Rough figures, taken from calculations and perturbed at random

Crystal; Symmetry; Case; Functional; Remark; Result
GeO2; -; +2 state of Ca_i, α-quartz; approximate r2SCAN; -; kinetic barrier to long-range diffusion (along [0 0 1]) 0.69 eV
wurtzite AlN; P63mc; nearest-neighbour pair of Li at a site normally held by Al and a single Zn atom replacing Al; approximate HSE06; -; -2/-3 level relative to the VBM 2.77 eV
4H-SiC; P63mc; As on the Si sublattice with P on the Si sublattice as its nearest neighbour; approximate HSE06; -; binding energy for E_F pinned at the valence band's top -0.54 eV
wurtzite GaN; -; Mg at a Ga site next to a F atom at an interstitial site; approximate HSE06; "Mg_Ga–F_i can rearrange into a lower defect; F_i can rearrange into a lower defect"; pair binding energy (Mg_Ga(-1) + F_i(-1) → Mg_Ga–F_i(-2)) 0.19 eV
hexagonal La2O3; P-3m1; single Hf atom replacing La directly beside Sr occupying one La site; approximate HSE06; a level of Hf_La(0) may be missing; binding energy for Hf_La(0) + Sr_La(-1) → Hf_La–Sr_La(-1) -0.05 eV
m-HfO2; -; F occupying one O site immediately neighbouring S substituting for O; approximate HSE06; "F_O–S_O(+7) is lower with its parts further apart; F_O–S_O(+7) may not be converged; F_O–S_O(+5) may not be converged; a level of F_O–S_O may be missing"; ε(+7/+5) above the valence band maximum 0.23 eV
HfZrO4; Pc; first-neighbour pair formed by Sc on the Hf sublattice and one Sc atom in place of a host Hf atom, an ordered alloy; approximate HSE06; -; binding energy, neutral complex from neutral partners 0.63 eV
theta-Al2O3; C2/m; N on the O site beside a F_O substitution; approximate HSE06; -; pair binding energy (F_O(+1) + N_O(+1) → F_O–N_O(+2)) -0.49 eV
diamond; -; B_C-V_C complex; approximate HSE06; -; transition level for 0/-1 relative to the VBM 1.97 eV
beta-Ga2O3; -; Ca_Ga substitutional defect paired with Al substituting for Ga at nearest-neighbour distance; approximate HSE06; -; +1/0 level, VBM-referenced 0.45 eV
GaAs; F-43m; Mn interstitial in charge state +2, zinc-blende, unpaired electrons: 5; approximate HSE06; -; kinetic barrier to long-range diffusion (in all three dimensions) 0.81 eV
bixbyite In2O3; Ia-3; C on O's site next to interstitial H; approximate HSE06; the host may rearrange around C_O–H_i(+3); pair binding energy (C_O(+2) + H_i(+1) → C_O–H_i(+3)) 0.44 eV